| formula | space group | theory | remark | highest-frequency Γ mode without LO–TO splitting [cm-1] |
|---|---|---|---|---|
| SrSnGeO5 | C2/c | ML-PBE0 | without LO-TO splitting | 856 |
| Al9Bi2PbSb7Te | No. 160 | ML-DFT-r2SCAN | without LO-TO splitting | 343 |